AgCd2AlTe4 (space group Cm, No. 8) | ML-HSE06 with spin-orbit coupling where it matters, over all directions | CBM effective mass 0.13 m_0
bilayer CoTiSe3 | ML-r2SCAN+rVV10 (remark: this method failed a lab check) | work of separation W_sep 0.36 J/m^2